Learned estimates of DFT results for possibly hypothetical materials

[ML-r²SCAN and r²SCAN+rVV10] K4MgAs2 (R-3m): electronic permittivity = 4.6
[ML-r²SCAN+rVV10 with HSE06 band edges] BaTiO₃(110) (P4mm)/GaN(11-20) (P6₃mc) heterojunction: valence offset (film less substrate) = -1.9 eV
[ML-HSE06 with spin–orbit coupling] Si₀.₆₈₇₅Ge₀.₁₈₇₅Sn₀.₁₂₅/InₓGa₁₋ₓP (x = 0.375) interface, pseudomorphic on Si(001) (remark: this method failed a lab check): hole barrier from the first layer into the second = 0.6 eV
[ML-r2SCAN] Ag₃NbTe₄ (Pm, #6): estimated band gap = 0.1 eV
[ML-r²SCAN+rVV10] SrO(001) (rock salt structure) with a RuAl(110) overlayer (remark: this method failed a lab check): work of separation = 1.1 J/m²
[ML-r²SCAN with HSE06 band edges] LuB₃O₆ (P2₁/c, #14), oxygen interstitial, in the growth that favours it most (remark: further charges may be stable): formation energy with Fermi level in mid gap = 2.3 eV
[ML-r2SCAN] K₂SbTe₃Au₁₂(103) surface (P4/mmm, #123): work function = 4.3 eV
[ML-r2SCAN] Ca₂NdBiO₆(010) surface (P2₁/c, #14), from the bulk band edges (remark: 4f levels left out): ionization energy = 6.4 eV
[ML-r²SCAN+U] K₄Pu₃Fe₂AgMoO₁₈ (P-1, #2): bulk modulus = 77 GPa
[ML-r2SCAN] Sc₂PS (R-3m, #166): phonon-limited resistivity at 300 K = 15 μΩ cm
[ML-r2SCAN] Cd₃Ru₂O₇ (Ccce, #68), Ru_Cd–Cd_Ru double antisite, charge: 0: energy to exchange two nearby atoms = 1.6 eV
[ML-r2SCAN] interface between Lu₃Si₅ and GaN(10-10): interface energy = 0.1 J/m²